These calculated values have been blurred a little, so none is exact

{"formula": "HfO2", "sg": "Pca21", "case": "Zr on Hf's site next to a vacancy of O", "xc": "approximate HSE06", "transition level above valence band (0/-1) [eV]": 4.9}